ML estimates for known or invented materials (not calculations):

We ran ML-r2SCAN+rVV10 with HSE06 band edges on a Pnma SrCO₃(101)/P-4m2 CdZnTe₂(100) [zincblende (110)] stack and found that its valence offset (film less substrate) is -2.42 eV.